{"compound": "B2Cu7Y3", "space_group": "P6_3/mmc, No. 194", "method": "ML-r²SCAN", "least unscreened plasma energy over polarisations [eV]": 3.01}